Machine-learning estimates, not calculations

* P63/mmc Pm(0001) on I41/amd TiO2(101): ML-estimated r2SCAN+rVV10 (remark: this method failed a lab check: work of separation) work of separation 2.29 J/m²
* Cmcm Nb2B3(010) on R-3m Ti5Al2C3(0001): ML-estimated r2SCAN+rVV10 work of separation 3.96 J/m²
* ThSe(100) grown on Cu₂S(101): ML-estimated r2SCAN+rVV10 (remark: this method failed a lab check: work of separation) work of separation 1.03 J/m²
* TaIr₃(111) grown on Cr₃C₂(001): ML-estimated r2SCAN+rVV10 work of separation 5 J/m²
* Fd-3m LaMg2(100) on F-43m AlSb(100): ML-estimated r2SCAN+rVV10 (remark: this method failed a lab check: work of separation) work of separation 2.42 J/m²
* Hf(0001) grown on TaAs₂(101̄): ML-estimated r2SCAN+rVV10 work of separation 3.14 J/m²
* TmMg(100) grown on TmTl(111): ML-estimated r2SCAN+rVV10 work of separation 2.25 J/m²
* Au(001)/YVO₄(110) interface: ML-estimated r2SCAN+rVV10 (remark: this method failed a lab check: a work of adhesion's change between two substrates) work of separation 0.57 J/m²
* Pd(111)/KBr(001) interface: ML-estimated r2SCAN+rVV10 (remark: this method failed a lab check: a work of adhesion's change between two substrates) work of separation 0.59 J/m²
* P63/mmc WS2(0001) on Pm-3m CsPbCl3(110): ML-estimated r2SCAN+rVV10 work of separation 0.21 J/m²
* MgPd(110) grown on YScO₃(100): ML-estimated r2SCAN+rVV10 (remark: this method failed a lab check: work of separation) work of separation 1.52 J/m²
* TiTe₂(0001) grown on AlP(111)B: ML-estimated r2SCAN+rVV10 (remark: this method failed a lab check: work of separation) work of separation 0.24 J/m²
* RuAl(110) grown on RuAl₂(001): ML-estimated r2SCAN+rVV10 (remark: this method failed a lab check: work of separation) work of separation 4.28 J/m²
* Co₂AlSi₂(112̄0) grown on SrTiO₃(110): ML-estimated r2SCAN+rVV10 (remark: this method failed a lab check: work of separation) work of separation 1.33 J/m²
* tetragonal MoO₂(100) grown on BeSe(100): ML-estimated r2SCAN+rVV10 (remark: this method failed a lab check: work of separation) work of separation 1.46 J/m²
* Zr₅Te₄(100) grown on La₂Zr₂O₇(110): ML-estimated r2SCAN+rVV10 (remark: this method failed a lab check: work of separation) work of separation 1.07 J/m²